Estimated by a model fitted to DFT

ML-HSE06 run on monoclinic HfO2, Na replacing Hf next to Ti replacing Hf (Na_Hf–Ti_Hf) (remark: shallow levels aren't counted) finished: (-3/-4) defect level above the top of the valence band = 4.68 eV
ML-estimated HSE06 run on ZnO, As replacing O next to Si replacing Zn (As_O–Si_Zn) (remark: shallow levels aren't counted) finished: (+2/+1) defect level above the top of the valence band = 0.45 eV
ML-HSE06 run on molybdenite (MoS2) (P63/mmc), Mn replacing Mo next to O replacing S (Mn_Mo–O_S) (remark: shallow levels aren't counted) finished: (0/-1) defect level above the top of the valence band = 0.85 eV
estimated HSE06 run on Cu2O (Pn-3m), Si on Cu's site next to interstitial Co (remark: shallow levels aren't counted) finished: (+2/+1) defect level above the top of the valence band = 0.44 eV
surrogate HSE06 run on beta-Si3N4 (P63/m), B replacing Si next to a Si monovacancy (B_Si–V_Si) (remark: shallow levels aren't counted) finished: (-1/-2) defect level above the top of the valence band = 1.78 eV
ML-predicted HSE06 run on 4H-SiC, antisite Si on the C sublattice next to the Cu interstitial (Si_C–Cu_i) (remark: shallow levels aren't counted) finished: (+1/0) defect level above the top of the valence band = 2.65 eV
surrogate HSE06 run on monoclinic ZrO2, C replacing O next to P replacing Zr (C_O–P_Zr) (remark: shallow levels aren't counted) finished: (+7/+5) defect level above the top of the valence band = 1.78 eV
estimated HSE06 run on rutile SnO2 (P42/mnm), S replacing O next to Si replacing Sn (S_O–Si_Sn) (remark: shallow levels aren't counted) finished: (+6/+4) defect level above the top of the valence band = 0.57 eV
ML-estimated HSE06 run on AlN, As replacing N next to Sn replacing Al (As_N–Sn_Al) (remark: shallow levels aren't counted) finished: (+3/+2) defect level above the top of the valence band = 0.14 eV
ML-estimated HSE06 run on θ-Al2O3, Se replacing O next to Ta replacing Al (Se_O–Ta_Al) (remark: shallow levels aren't counted) finished: (-1/-2) defect level above the top of the valence band = 6.36 eV
ML-predicted HSE06 run on α-quartz SiO2 (P3221), N on O's site next to interstitial O (remark: shallow levels aren't counted) finished: (+2/+1) defect level above the top of the valence band = 0.43 eV
estimated HSE06 run on GaN, As replacing N next to Hf replacing Ga (As_N–Hf_Ga) (remark: shallow levels aren't counted) finished: (+2/+1) defect level above the top of the valence band = 0.04 eV
surrogate HSE06 run on rutile GeO2 (P42/mnm), As on Ge's site next to W on Ge's site (remark: shallow levels aren't counted) finished: (+3/+2) defect level above the top of the valence band = 2.22 eV
estimated HSE06 run on GaAs, Cu replacing Ga next to K replacing Ga (Cu_Ga–K_Ga) (remark: shallow levels aren't counted) finished: (-2/-3) defect level above the top of the valence band = 0.98 eV
ML-HSE06 run on diamond cubic Si (Fd-3m), Te on Si's site next to interstitial Mn (remark: shallow levels aren't counted) finished: (+2/+1) defect level above the top of the valence band = 0.3 eV
ML-predicted HSE06 run on bixbyite Y2O3, Sr replacing Y next to the Na interstitial (Sr_Y–Na_i) (remark: shallow levels aren't counted) finished: (+1/0) defect level above the top of the valence band = 0.34 eV